Estimated by a model fitted to DFT

{"formula": "wurtzite AlN", "case": "complex of Mg substituting for Al and a P_N substitution", "xc": "estimated HSE06", "association energy for Mg_Al(0) + P_N(+3) → Mg_Al–P_N(+3) [eV]": 2.31}
{"formula": "bixbyite Y2O3", "case": "one Be atom in an interstitial position and an interstitial N atom side by side", "xc": "estimated HSE06", "binding energy (positive if they attract) (Be_i(+2) + N_i(-3) → Be_i–N_i(-1)) [eV]": 3.06}
{"formula": "monoclinic HfO2", "case": "Be on Hf's site next to interstitial F", "xc": "estimated HSE06", "binding energy (positive if they attract) (Be_Hf(0) + F_i(-1) → Be_Hf–F_i(-1)) [eV]": 1.98}
{"formula": "TiO2", "sg": "P42/mnm", "case": "+1 state of vacancy-mediated F_O (V_O partner), rutile", "xc": "ML-predicted r2SCAN", "kinetic barrier to long-range diffusion [eV]": 1.74}
{"formula": "orthorhombic Si2N2O", "case": "nearest-neighbor pair of a H_i interstitial and Li at a Si site", "xc": "ML-estimated HSE06", "neutral binding energy [eV]": 5.48}
{"formula": "InGaZnO4", "sg": "P2/m", "case": "P on the Zn site paired with Ti on the Ga site, an ordered alloy", "xc": "ML-estimated HSE06", "reaction energy gain for P_Zn(+1) + Ti_Ga(+1) → P_Zn–Ti_Ga(+2) [eV]": -0.11}
{"formula": "BN", "sg": "F-43m", "case": "first-neighbour pair formed by Nb substituting for B and Ga substituting for B", "xc": "estimated HSE06", "neutral binding energy [eV]": 0.32}
{"formula": "θ-Al2O3", "case": "magnesium substituting for aluminum paired with magnesium on the aluminum site", "xc": "ML-predicted HSE06", "binding energy in the neutral charge state [eV]": 0.42}
{"formula": "Hf0.5Zr0.5O2 in hafnia's polar orthorhombic form, with Hf and Zr in alternate (001) planes", "case": "substitutional Lu on the Hf sublattice paired with Y in place of one Zr atom", "xc": "estimated HSE06", "energy lowering upon pairing, Lu_Hf(+1) + Y_Zr(0) → Lu_Hf–Y_Zr(+1) [eV]": 0.79}
{"formula": "ZrO2", "sg": "P42/nmc", "case": "C_O bound to a nearest-neighbour O vacancy in the 0 charge state, tetragonal", "xc": "surrogate r2SCAN", "migration barrier [eV]": 1.44}
{"formula": "β-Ga2O3", "sg": "C2/m", "case": "Nb on Ga's site next to a vacancy of O", "xc": "ML-predicted HSE06", "remark": "shallow levels aren't counted", "thermodynamic +2/+1 level above the valence band [eV]": 2.63}
{"formula": "4H-SiC", "case": "O_C substitutional defect and Ag on the Si sublattice on neighbouring sites", "xc": "surrogate HSE06", "stabilization energy of the pair in Ag_Si(-1) + O_C(+2) → Ag_Si–O_C(+1) [eV]": 2.68}
{"formula": "diamond", "case": "Be on C's site next to Mo on C's site", "xc": "ML-HSE06", "remark": "shallow levels aren't counted", "E_C − ε(+1/0) [eV]": 3.98}
{"formula": "wurtzite GaN", "case": "Fe_i-K_i complex", "xc": "estimated HSE06", "remark": "shallow levels aren't counted", "location of ε(+2/+1) above the valence band edge [eV]": 2.17}
{"formula": "rutile SnO2", "case": "Cu_Sn-H_i pair", "xc": "ML-estimated HSE06", "remark": "shallow levels aren't counted", "position of the +1/0 level above the VBM [eV]": 0.45}
{"formula": "zinc-blende InP", "sg": "F-43m", "case": "vacant In site in the first coordination shell of N at an interstitial site", "xc": "surrogate HSE06", "remark": "shallow levels aren't counted", "location of ε(-1/-2) above the valence band edge [eV]": 0.94}
{"formula": "β-Si3N4", "case": "P_Si substitution next to zirconium in place of one silicon atom", "xc": "ML-HSE06", "remark": "shallow levels aren't counted", "E(+1/-1) − E_VBM [eV]": 3.65}
{"formula": "silicon", "case": "complex of interstitial Fe and a Li_i interstitial", "xc": "ML-estimated HSE06", "complex binding energy with E_F at the conduction band's bottom [eV]": 0.17}
{"formula": "zinc-blende SiGe", "case": "extra Li atom between lattice sites adjacent to Ga substituting for Si, an ordered alloy", "xc": "ML-estimated HSE06", "binding energy with the Fermi level at the valence band's top [eV]": 0.43}
{"formula": "α-quartz SiO2", "case": "B_Si-V_Si complex", "xc": "ML-estimated HSE06", "binding energy (positive if they attract) (B_Si(-1) + v_Si(-1) → B_Si–v_Si(-2)) [eV]": 0.37}
{"formula": "hexagonal La2O3", "case": "V_O vacancy next to a Na atom at an interstitial site", "xc": "ML-predicted HSE06", "complex binding energy, v_O(-2) + Na_i(-1) → v_O–Na_i(-3) [eV]": 0.63}
{"formula": "bixbyite In2O3", "sg": "Ia-3", "case": "Nb_In substitutional defect in the first coordination shell of substitutional Ca on the In site", "xc": "ML-HSE06", "binding energy of the complex formed via Ca_In(0) + Nb_In(+2) → Ca_In–Nb_In(+2) [eV]": 0.43}
{"formula": "rutile GeO2", "case": "interstitial Mn atom adjacent to the Ca-on-Ge substitution", "xc": "ML-predicted HSE06", "binding energy (attraction positive) for Ca_Ge(-1) + Mn_i(+2) → Ca_Ge–Mn_i(+1) [eV]": 3.03}
{"formula": "2H-WS2", "case": "substitutional magnesium on the tungsten sublattice beside beryllium on the tungsten site", "xc": "ML-estimated HSE06", "binding energy at E_F = the valence band's top [eV]": 1.31}
{"formula": "MgO", "sg": "Fm-3m", "case": "complex of a Sn_Mg substitution and a Li_i interstitial", "xc": "ML-estimated HSE06", "energy released by the reaction Sn_Mg(+2) + Li_i(+1) → Sn_Mg–Li_i(+3) [eV]": -0.85}
{"formula": "zinc-blende GaAs", "case": "I_As substitution paired with In at a Ga site", "xc": "surrogate HSE06", "E_B (neutral) [eV]": 0.17}
{"formula": "Cu2O", "case": "B_i in the -1 charge state, cuprite", "xc": "ML-predicted r2SCAN", "migration barrier [eV]": 0.89}
{"formula": "ZnSe", "sg": "F-43m", "case": "interstitial In atoms [+1], zinc-blende", "xc": "surrogate r2SCAN", "migration energy [eV]": 0.95}